Predictions of a model fitted to DFT (not calculations):

We ran ML-r2SCAN with spin–orbit coupling on rhombohedral BaSrCaCl₆ (barium strontium calcium chloride) (R32) and found that its r2SCAN gap with the coupling is 6.0 eV.
When orthorhombic H₃₀C₂₄SN₉O₆ (Cmm2) is calculated with ML-r2SCAN with spin–orbit coupling, the r2SCAN gap with the coupling is 1.2 eV.